Approximate values from a learned model for known or invented materials (not calculations):

[ML-r2SCAN] LaSb3SiB [Cmcm]: energy of formation = -0.30 eV/atom
[ML-r²SCAN with HSE06's shift] amorphous Sb24Al18Te58 (remark: a learned potential made the glass; this method failed a lab check): estimated Tauc gap = 0.95 eV
[ML-r2SCAN] intermetallic Y9Sc2Zn8Cu2 [Cmcm]: energy of formation = -0.32 eV/atom
[ML-r2SCAN] (101) Rb3Tl3AgBF16 surface [Pnnm], from the bulk band edges: ionization energy = 6.45 eV
[ML-r²SCAN+rVV10] YAlB2O6 [C2/c]: mean lattice thermal conductivity with one isotope of each element at 300 K by the Boltzmann equation in r2SCAN = 10.8 W/(m K)
[ML-r2SCAN] Rb3Cd2SbO6 [C2/m]: mean electron mass = 0.32 m_e
[ML-r2SCAN] PdRh [R-3m], (0001) surface: surface energy = 1.64 J/m2
[ML-r2SCAN] Fr2B12H12 [Fm-3]: electronic permittivity = 2.56
[ML-r2SCAN] ScCo on c-BN(001): interface energy = 2.84 J/m²
[ML-HSE06] amorphous Ga13Si32As6Se49 (remark: a learned potential made the glass): estimated gap without tail states = 2.38 eV
[ML-r²SCAN+rVV10] amorphous Ge62B38 oxynitride with 40% N (remark: a learned potential made the glass): density = 3.57 g/cm³
[ML-r²SCAN+rVV10] NdHf3S6 [C2/m]: energy of formation = -1.95 eV/atom